Estimated by a model fitted to DFT

| Compound | Theory | Remark | W$_{sep}$ [J m⁻²] |
|---|---|---|---|
| YSi(001) (Cmcm) on MgSiAs$_2$(110) (I$\bar{4}$2d) | estimated r²SCAN+rVV10 | this method failed a lab check: work of separation | 1.49 |
| Ti$_3$AlC(111) (Pm$\bar{3}$m) on Co(10$\bar{1}$1) (P6$_3$/mmc) | estimated r²SCAN+rVV10 | - | 4.8 |
| P4/mmm CuAu(110) on I4/mmm PbF4(001) | estimated r²SCAN+rVV10 | this method failed a lab check: work of separation | 1.69 |
| IrGe(001) (Pnma) on Ti$_3$Al(20$\bar{2}$1) (P6$_3$/mmc) | estimated r²SCAN+rVV10 | - | 3.93 |
| NiTe$_2$(0001) (P$\bar{3}$m1) on ZrH$_2$(101) (I4/mmm) | estimated r²SCAN+rVV10 | - | 1.23 |
| La(001) on K-ended KMgF3(001) (cubic perovskite structure) | estimated r²SCAN+rVV10 | this method failed a lab check: a work of adhesion's change between two substrates | 0.41 |
| Fm-3m Yb(111) on Pm-3m SrTiO3(100) | estimated r²SCAN+rVV10 | this method failed a lab check: work of separation | 1.98 |
| ThSe(100) (Fm$\bar{3}$m) on Sr$_2$Ta$_2$O$_7$(010) (Cmcm) | estimated r²SCAN+rVV10 | this method failed a lab check: work of separation | 0.94 |